Approximate values from a learned model for known or invented materials (not calculations).

| Formula | Symmetry | Functional | Formation energy per atom including spin-orbit coupling [eV atom⁻¹] |
|---|---|---|---|
| CuIrPb2Sc | I-4m2 | ML-DFT (r2SCAN) | -0.13 |